# A fitted model's guesses for possibly hypothetical materials

ML-r2SCAN meta-GGA run on La₅Rh₃ (space group P1̄) finished: plasma frequency ωp = 1.96 eV
ML-r2SCAN+rVV10 run on CdSnCl₂F₂ (space group P4mm) finished: E_f = -1.90 eV/atom